Wherever a method is named below, the value is a machine-learned estimate of what it would give, not a calculation or measurement. Some random noise has been added.

Here the E_bind (> 0 is attractive) for neutral pair from neutral constituents for a vacancy of O next to Y on N's site in Si2N2O (Cmc21) is given by ML-estimated DFT-HSE06 as 2.76 eV.
The interfacial work of separation obtained with ML-estimated DFT-r2SCAN for the W(110)/ζ-Fe2N-type V2C(111) interface with 3.4e14 F atoms per square centimetre (remark: not checked against measurements) is 2.4 J/m².
Estimated binding energy E_b (neutral defects, energy cost of separating the pair) for a pair made of sulfur on the oxygen site and strontium on the beryllium site (S_O–Sr_Be) in bromellite (BeO) (ML-estimated DFT-HSE06): -0.58 eV.
For the binding energy for neutral pair from neutral constituents (energy cost of separating the pair) for Au on Zr's site next to interstitial Mn in ZrSiO4 (I41/amd), the ML-estimated DFT-HSE06 value is about 5.3 eV.
Next is H on O's site next to interstitial Cu in cubic Sc2O3 (Ia-3), where ML-estimated DFT-HSE06 puts the binding energy (positive if they attract) (between neutral defects) at 2.9 eV.
For Zn at an interstitial site at the plane of contact between Rh and SiGe(001) (remark: an idealized interface), ML-estimated DFT-r2SCAN gives the interfacial dopant segregation energy as -2.5 eV.
Using ML-estimated r2SCAN+rVV10, we find that the relaxed separation work for spinel-type MgGa2O4(001) covered first with Cr at a dose of 9.4e14 cm^-2 and then with Ru(0001) (remark: this method failed a lab check: a work of adhesion's change between two substrates) is about 2.38 J/m².
The entry for a vacancy of Sb next to Co on Ga's site in zinc-blende GaSb (F-43m) records the ML-estimated DFT-HSE06 binding energy for neutral pair from neutral constituents (isolated defects minus complex) as 0.8 eV.
Checked the ML-estimated DFT-HSE06 total vacancy-dopant binding energy for the AsC3V cluster in diamond cubic silicon (remark: all defects neutral) and got 3.3 eV.
Based on ML-estimated DFT-HSE06, the stepwise interstitial binding energy for a cluster of one Si substituted next to a vacancy in Ge after capturing the Ta interstitial (remark: all defects neutral) is estimated at 3.4 eV.
In the case of a Se-for-As substitution paired with a H-for-As substitution in zincblende boron monoarsenide, the pair binding energy (neutral pair from neutral constituents, positive = bound) from ML-estimated DFT-HSE06 is 1.50 eV.
